Estimated by a model fitted to DFT

When N on P's site next to Ti on In's site in zinc-blende InP is calculated with ML-estimated HSE06, the energy gain upon N_P(0) + Ti_In(0) → N_P–Ti_In(0) is 0.13 eV.

We ran ML-estimated HSE06 on aluminum on the lanthanum site next to carbon replacing an oxygen atom in hexagonal La2O3 (remark: shallow levels aren't counted) and found that its +6/+4 level relative to the VBM is 2.39 eV.

We ran ML-HSE06 on the 1NN complex of the Be_i defect with the N_O substitutional defect in rutile SnO2 (P42/mnm) (remark: shallow levels aren't counted) and found that its ε(+2/+1) − E_V is 0.77 eV.

We ran estimated HSE06 on the Se-on-Ge substitution and Lu substituting for Ge side by side in zinc-blende SiGe (an ordered alloy) (remark: shallow levels aren't counted) and found that its transition level for 0/-1 relative to the VBM is 0.97 eV.